Q: What does ML-r²SCANh give for BiSbO2S (space group Cmc21)?
A: The electronic permittivity is 7.21.

Q: What does ML-HSE06 hybrid DFT give for BrGeF5 (space group C2/c)?
A: The electronic permittivity is 2.28.

Q: What does ML-r2SCAN meta-GGA give for yttrium borate (YBO3) (space group Pna21)?
A: The electronic permittivity is 3.34.

Q: What does ML-r²SCAN and HSE06 give for Ni2InRuO6 (space group R3)?
A: The electronic permittivity is 6.59.

Q: What does ML-HSE06 hybrid DFT give for Gd2HfS5 (space group Pnma)?
A: The electronic permittivity is 7.56.

Q: What does ML-r2SCAN meta-GGA give for Ba3HfMg2Se5S2 (space group Cmc21)?
A: The electronic permittivity by r2SCAN is 5.75.

Task: estimate the ML-PBEsol+U result for KTlMo2O4 (space group C2/m).
Answer: electronic permittivity 7.79

Q: What does ML-PBE0 give for LiTlEr4Ta2W4O24 (space group C2)?
A: The electronic permittivity is 4.03.

Q: What does ML-r2SCAN meta-GGA give for Al21In4GaSb26 (space group Pmc21)?
A: The electronic permittivity is 10.8.

Q: What does ML-r2SCAN meta-GGA give for BaMg3Ge4O12 (space group Pnc2)?
A: The electronic permittivity is 3.26.

Q: What does ML-r²SCAN+U and HSE06 give for SrMnSiMo2O9 (space group P-1)?
A: The electronic permittivity is 4.04.

Q: What does ML-r2SCAN meta-GGA give for LiZnAg2HgBr8Cl5 (space group P21/c)?
A: The electronic permittivity by r2SCAN is 5.29.